Estimated by a model fitted to DFT

| Crystal | Symmetry | System | Method | Remark | Result |
|---|---|---|---|---|---|
| wurtzite ZnO | - | C on O's site next to N on O's site | ML-predicted HSE06 | - | stabilization energy of the pair in C_O(+2) + N_O(+1) → C_O–N_O(+3) 3.56 eV |
| fluorite CaF2 | - | Sn at a Ca site beside Al at a Ca site | ML-estimated HSE06 | shallow levels aren't counted | ε(+3/+1) measured down from the conduction band edge 4.48 eV |
| zinc-blende CdTe | - | Y substituting for Cd and Zr occupying one Cd site side by side | estimated HSE06 | - | binding energy at E_F = the valence band's top -0.5 eV |
| cubic Y2O3 | - | P on O's site next to Ta on Y's site | ML-predicted HSE06 | - | fixed-charge binding energy for P_O(-1) + Ta_Y(+2) → P_O–Ta_Y(+1) 1.56 eV |
| rhombohedral LaAlO3 | - | W-on-Al substitution directly beside C substituting for O | surrogate HSE06 | shallow levels aren't counted | transition level above valence band (+3/+2) 2.23 eV |
| polar orthorhombic HfO2 | Pca21 | Ba_Hf substitution paired with an O vacancy | surrogate HSE06 | shallow levels aren't counted | E(+2/0) − E_VBM 1 eV |
| wurtzite GaN | - | As_Ga substitution next to manganese at a gallium site | ML-predicted HSE06 | - | pair binding energy at total charge 0 0.8 eV |
| α-Al2O3 | - | nearest-neighbour configuration of substitutional Na on the Al site and the Li_Al substitutional defect | ML-HSE06 | - | energy gain upon Li_Al(-1) + Na_Al(0) → Li_Al–Na_Al(-1) 1.45 eV |
| rutile SnO2 | - | Mg_Sn substitutional defect next to W on the Sn sublattice | surrogate HSE06 | - | association energy for Mg_Sn(-1) + W_Sn(+2) → Mg_Sn–W_Sn(+1) 1.46 eV |
| cubic Sc2O3 | Ia-3 | nearest-neighbour configuration of substitutional F on the O site and the La_Sc substitutional defect | ML-predicted HSE06 | shallow levels aren't counted | +1/-1 level relative to the VBM 5.13 eV |
| rock-salt MgO | - | B on the Mg site paired with a Mg vacancy with charge -1 | ML-r2SCAN | - | migration barrier 2.14 eV |
| ZB InP | - | nearest-neighbor pair of an In atom at an interstitial site and a Re_In substitution | ML-estimated HSE06 | - | binding energy (positive if they attract) (Re_In(+2) + In_i(+1) → Re_In–In_i(+3)) 0.28 eV |
| A-type La2O3 | - | first-neighbour pair formed by the O interstitial and I on the O sublattice | ML-HSE06 | shallow levels aren't counted | thermodynamic charge transition level (+7/+5) from the valence band 0.14 eV |
| ZnTe | - | S on interstitial sites [-2], zinc-blende | estimated r2SCAN | - | diffusion barrier 1.22 eV |
| GaSb | F-43m | Sn migration by the interstitial mechanism, zinc-blende, charge -2 | estimated r2SCAN | - | diffusion barrier 0.94 eV |
| 4H-SiC | - | nearest-neighbour configuration of an empty Si lattice site and a single Cr interstitial | ML-predicted HSE06 | shallow levels aren't counted | depth of the +1/0 level below the CBM 2.23 eV |
| ZnS | - | S-site N with an adjacent S vacancy in the -1 charge state, zinc-blende | surrogate r2SCAN | - | long-range migration barrier 2.61 eV |
| HfSiO4 | I41/amd | interstitial Fe diffusion, zircon-type, charge +2 | ML-predicted r2SCAN | - | migration barrier 0.59 eV |
| Y3Al5O12 | Ia-3d | As migration by the vacancy mechanism, garnet, on O's site, paired with a vacancy of O, charge +3 | ML-estimated r2SCAN | - | hopping barrier for long-range diffusion 2.13 eV |
| Ga2O3 | - | N_int in charge state 0, β-phase | surrogate r2SCAN | - | diffusion barrier 1.2 eV |
| bulk 2H-WSe2 | - | interstitial Sc atom, q = +3 | ML-predicted HSE06 | - | migration barrier 1.38 eV |
| rutile TiO2 | P42/mnm | first-neighbour pair formed by the C-on-Ti substitution and the Ti monovacancy | surrogate HSE06 | - | binding energy (positive if they attract) (between neutral defects) 0.69 eV |
| TiSi2 | Fddd | Ca on the Si site paired with a Si vacancy, C54 | ML-estimated r2SCAN | - | migration barrier 1.85 eV |
| GeO2 | - | Nb_Ge-V_Ge pair [-3], rutile | surrogate r2SCAN | - | migration barrier 3.21 eV |
| C | Fd-3m | substitutional B on the C sublattice next to Sb at a C site | surrogate HSE06 | - | binding energy for E_F pinned at the valence band's top 1.6 eV |
| baddeleyite (ZrO2) | - | Li substituting for Zr paired with substitutional Se on the O sublattice | surrogate HSE06 | shallow levels aren't counted | charge transition level (+3/+1) below the conduction band minimum 3.98 eV |
| bulk 2H-MoS2 | - | first-neighbour pair formed by a single F interstitial and one Mg atom in place of a host Mo atom | surrogate HSE06 | - | binding energy (positive if they attract) (Mg_Mo(-2) + F_i(-1) → Mg_Mo–F_i(-3)) -0.36 eV |
| zircon, ZrSiO4 | - | Ti on interstitial sites [+1] | ML-predicted r2SCAN | - | energy barrier for diffusion (excluding formation) 0.64 eV |
| InGaZnO4 (IGZO) | P2/m | defect pair of a vanadium interstitial defect and Ga-site W, alloy in an ordered configuration | estimated HSE | - | binding energy for W_Ga^••• + vanadium_i^•• -> (W_Ga–vanadium_i)^••••• (positive if bound) -1.49 eV |
| Si2N2O | Cmc21 | nearest-neighbor pair of a H_i interstitial and tungsten at a silicon site | ML-predicted HSE06 | shallow levels aren't counted | thermodynamic +1/0 level above the valence band 3.63 eV |
| Cu2O | - | N(i)^+1, cuprite | ML-estimated r2SCAN | - | hopping barrier for long-range diffusion 0.99 eV |
| zinc-blende SiGe | F-43m | 1NN complex of a vacancy on the Ge sublattice with the Pd_Ge substitutional defect, an ordered alloy | ML-estimated HSE06 | shallow levels aren't counted | -1/-2 thermodynamic level (from VBM) 0.68 eV |